Machine-learning estimates, not calculations

estimated r²SCAN+rVV10 run on cubic InSb (110)/cubic YNiSb (110) finished: work of separation = 1.79 J/m²
estimated r²SCAN+rVV10 run on I41/amd Sn(110) on I4/mcm TiSb2(101) finished: work of separation = 1.28 J/m²
estimated r²SCAN+rVV10 run on Pnma Cr3C2(001) on Pnma GeS(100) (remark: this method failed a lab check: work of separation) finished: work of separation = 2.43 J/m²
estimated r²SCAN+rVV10 run on I41md TaAs(101) on Fm-3m TaN(100) finished: work of separation = 2.31 J/m²
estimated r²SCAN+rVV10 run on cubic Tl2PtCl6 (111)/rhombohedral CuInO2 (01-12) finished: work of separation = 0.74 J/m²
estimated r²SCAN+rVV10 run on cubic Bi2Ru2O7 (110)/cubic Cs2PbCl6 (110) (remark: this method failed a lab check: work of separation) finished: work of separation = 0.97 J/m²
estimated r²SCAN+rVV10 run on orthorhombic PtSi (011)/tetragonal BaTe2 (101) (remark: this method failed a lab check: work of separation) finished: work of separation = 1.31 J/m²
estimated r²SCAN+rVV10 run on hexagonal Zr (0001)/cubic AlP (110) (remark: this method failed a lab check: work of separation) finished: work of separation = 2.56 J/m²